Machine-learning estimates for materials that may not exist (not first-principles results)

When amorphous SiO2-BaO-B2O3 (molar ratio 75.8:18.9:5.3) is calculated with ML-r2SCAN+rVV10 (remark: a learned potential made the glass), the cation coordination number (mean) is 4.49.

When amorphous Zn59Ag41 oxide is calculated with ML-r2SCAN+rVV10 (remark: a learned potential made the glass), the cation coordination number (mean) is 4.39.

We ran ML-r2SCAN+rVV10 on amorphous Ta71Ni29 oxynitride with 30% N (remark: a learned potential made the glass) and found that its cation coordination number (mean) is 5.31.

When amorphous Al2O3-SiO2-GeO2 (molar ratio 46:40.9:13.1) is calculated with ML-r2SCAN+rVV10 (remark: a learned potential made the glass), the cation coordination number (mean) is 4.39.

When amorphous TiO2-Al2O3-HfO2 (molar ratio 76.1:13.6:10.2) is calculated with ML-r2SCAN+rVV10 (remark: a learned potential made the glass), the cation coordination number (mean) is 5.53.

When amorphous Bi58Mg42 oxide is calculated with ML-r2SCAN+rVV10 (remark: a learned potential made the glass), the cation coordination number (mean) is 4.76.

When amorphous GeO2-TiO2 (29 mol% TiO2, balance GeO2) is calculated with ML-r2SCAN+rVV10 (remark: a learned potential made the glass), the cation coordination number (mean) is 4.31.

When amorphous ZrO2/Bi2O3-doped Ta2O5 (9.5 mol% ZrO2 and 7.6 mol% Bi2O3) is calculated with ML-r2SCAN+rVV10 (remark: a learned potential made the glass), the cation coordination number (mean) is 5.71.

We ran ML-r2SCAN+rVV10 on amorphous Ta2O5-B2O3-HfO2 (molar ratio 48.6:41.9:9.5) (remark: a learned potential made the glass) and found that its cation coordination number (mean) is 4.63.

When amorphous Pd42Ba32B26 oxide is calculated with ML-r2SCAN+rVV10 (remark: a learned potential made the glass), the cation coordination number (mean) is 5.09.

When amorphous TeO2/Bi2O3-doped TiO2 (10.8 mol% TeO2 and 7.5 mol% Bi2O3) is calculated with ML-r2SCAN+rVV10 (remark: a learned potential made the glass), the cation coordination number (mean) is 5.56.

We ran ML-r2SCAN+rVV10 on amorphous GeO2-ZrO2-HfO2 (26 mol% ZrO2 and 20 mol% HfO2, balance GeO2) (remark: a learned potential made the glass) and found that its cation coordination number (mean) is 5.23.